Surrogate-model predictions

{"compound": "SnO", "system": "W on interstitial sites [+3], tetragonal", "method": "ML-predicted HSE06", "energy barrier for diffusion (excluding formation) [eV]": 1.37}
{"compound": "wurtzite GaN", "system": "W(Ga) diffusing via V(Ga) with charge -2", "method": "ML-estimated HSE06", "long-range migration barrier [eV]": 3.03}